{"compound": "glassy Se0.59Ge0.15As0.15Te0.11", "method": "ML-r2SCAN with HSE06's shift", "remark": "a learned potential made the glass; this method failed a lab check", "estimated E_g (Tauc) [eV]": 1.47}
{"compound": "Al2O3 with a largely disordered PtZr overlayer, interfacial oxygen 7 nm⁻²", "method": "ML-r2SCAN", "remark": "a learned potential made the glass", "unrelaxed interfacial separation energy per unit area [J/m^2]": 3.28}
{"compound": "Cr(110)/MoSi2(101) (molybdenum disilicide type) interface", "method": "ML-r2SCAN+rVV10", "remark": "this method failed a lab check", "work of separation [J/m^2]": 4.22}
{"compound": "VPd2S4", "space_group": "Fddd, orthorhombic", "system": "palladium vacancy defect (Va_Pd), at the defect's most favorable μ limit", "method": "ML-r2SCAN+rVV10 with HSE06 band edges", "remark": "further charges may be stable", "formation energy (E_F = E_g/2) [eV]": 1.20}
{"compound": "CeMnPuO6", "space_group": "P42nm, tetragonal", "method": "ML-r2SCAN+U", "hole effective mass [m_e]": 3.10}
{"compound": "BaPdF6", "space_group": "R-3, rhombohedral", "method": "ML-r2SCAN", "estimated E_gap [eV]": 2.68}
{"compound": "Sm4Si2O7S3", "space_group": "I41/amd, tetragonal", "method": "ML-r2SCAN", "bulk modulus K [GPa]": 119}
{"compound": "MgMnGe6Br16", "space_group": "R-3c, rhombohedral", "method": "ML-r2SCAN+rVV10", "bulk modulus K [GPa]": 19.3}